Estimated by a model fitted to DFT

LaBr$_{3}$(11$\bar{2}$0) covered by PdSb$_{2}$(100)
functional: surrogate r²SCAN+rVV10
remark: this method failed a lab check: work of separation
work of separation: 0.26 J/m²

Mo$_{2}$C(101) covered by Tm(10$\bar{1}$1)
functional: surrogate r²SCAN+rVV10
work of separation: 4 J/m²

La(111)/monoclinic tungsten trioxide-type WO$_{3}$(010)
functional: surrogate r²SCAN+rVV10
remark: this method failed a lab check: a work of adhesion's change between two substrates
work of separation: 3.11 J/m²

CoSn$_{2}$(110) covered by hexagonal NbN(10$\bar{1}$0)
functional: surrogate r²SCAN+rVV10
work of separation: 0.86 J/m²

AgMg(110)/HfO$_{2}$(101) (tetragonal zirconia type)
functional: surrogate r²SCAN+rVV10
remark: this method failed a lab check: a work of adhesion's change between two substrates
work of separation: 0.97 J/m²

P42/mnm RuO2(100) on Pnma CaSnO3(001)
functional: surrogate r²SCAN+rVV10
remark: this method failed a lab check: work of separation
work of separation: 2.36 J/m²

Bi$_{2}$Ru$_{2}$O$_{7}$(100) covered by MoP(10$\bar{1}$0)
functional: surrogate r²SCAN+rVV10
work of separation: 1.31 J/m²

Ti$_{3}$AlC(100) covered by FePt(101)
functional: surrogate r²SCAN+rVV10
work of separation: 3.69 J/m²

TaB$_{2}$(0001) covered by Ru(0001)
functional: surrogate r²SCAN+rVV10
work of separation: 5.89 J/m²

BaO(100) covered by WS$_{2}$(0001)
functional: surrogate r²SCAN+rVV10
work of separation: 0.43 J/m²

Nb(110)/Si-terminated W5Si3-type W$_{5}$Si$_{3}$(110)
functional: surrogate r²SCAN+rVV10
remark: this method has passed no lab check, and failed one on pairs that react
work of separation: 4.18 J/m²

Ru(10$\bar{1}$0) covered by Nb$_{3}$B$_{2}$(111)
functional: surrogate r²SCAN+rVV10
work of separation: 5.88 J/m²

K$_{3}$OI(110) covered by RbGeI$_{3}$(110)
functional: surrogate r²SCAN+rVV10
work of separation: 0.22 J/m²

NbIr$_{3}$(110) covered by NbTe$_{4}$(110)
functional: surrogate r²SCAN+rVV10
work of separation: 2.54 J/m²

LaMg$_{2}$(111) covered by MnPt(110)
functional: surrogate r²SCAN+rVV10
work of separation: 2.88 J/m²

CaCl$_{2}$(010) covered by YSe(100)
functional: surrogate r²SCAN+rVV10
remark: this method failed a lab check: work of separation
work of separation: 0.65 J/m²